Machine-learning estimates, not calculations

With ML-predicted r²SCAN+rVV10, we obtain for SiTe2(0001) on top of RhSi(111) a work of separation (WoS) of 2.07 J/m^2.